Estimated by a model fitted to DFT

Task: estimate the ML-predicted r2SCAN+rVV10 result for Pnma BaCu2S2(001) on R-3c Al2O3(0001).
Answer: W_sep 1.31 J/m2

Q: What does ML-predicted r2SCAN+rVV10 give for the cubic C (100)/K3AuO (110) interface?
A: The W_sep is 1.06 J/m2.

Q: What does ML-predicted r2SCAN+rVV10 give for Fd-3m TiW(100) [bcc (100)] on P63cm GdInO3(10-10) (remark: this method failed a lab check: work of separation)?
A: The W_sep is 2.85 J/m2.

Task: estimate the ML-predicted r2SCAN+rVV10 result for C2/m Pt3Si(11-1) on Pm-3m PrCd(111).
Answer: W_sep 3.7 J/m2

Q: What does ML-predicted r2SCAN+rVV10 give for the Al (100)/YPd3 (111) interface?
A: The W_sep is 3.17 J/m2.

Q: What does ML-predicted r2SCAN+rVV10 give for the ScNi2 (111)/CdSiAs2 (110) interface (remark: this method failed a lab check: work of separation)?
A: The W_sep is 2.46 J/m2.

Task: estimate the ML-predicted r2SCAN+rVV10 result for the Mo3Si (110)/Pt (110) interface.
Answer: W_sep 6.28 J/m2

Task: estimate the ML-predicted r2SCAN+rVV10 result for the LaS (100)/Tc (0001) interface.
Answer: W_sep 2.1 J/m2